Estimates for ideal, clean interfaces

compound	functional	remark	work of separation [J/m²]
orthorhombic CrB(010) on a tetragonal SrS2(001) substrate	estimated r²SCAN+rVV10	this method failed a lab check: work of separation	2.7
Pd(111) on a Fe2P-structured Pd2Si(0001) substrate	estimated r²SCAN+rVV10	this method has passed no lab check, and failed one on pairs that react	3.3
monoclinic Nb2Se3(10-1) on a ferroelectric orthorhombic ZrO2(100) substrate	estimated r²SCAN+rVV10	this method failed a lab check: work of separation	0.4
monoclinic TaS3(10-2) on a trigonal NiTe2(0001) substrate	estimated r²SCAN+rVV10	-	0.2